{"compound": "amorphous Zn47Si33W20 oxide", "method": "ML-r2SCAN+rVV10", "remark": "a learned potential made the glass", "mass density ρm [g cm⁻³]": 4.65}
{"compound": "a-SiLaAlOxNy (Si:La:Al = 56:36:8, O:N = 58:42)", "method": "ML-r²SCAN", "remark": "a learned potential made the glass", "static dielectric constant": 14.7}
{"compound": "P-3m1 HfTe2(0001)/P6/mmm Li3N(10-10)", "method": "ML-r2SCAN+rVV10 with HSE06 band edges", "remark": "this method failed a lab check", "electron Schottky barrier [eV]": 1.46}
{"compound": "orthorhombic Nb4SnC2(1 3 0) slab", "space_group": "Cmcm", "method": "ML-r²SCAN", "ΔE_H* (r2SCAN) [eV]": -1.25}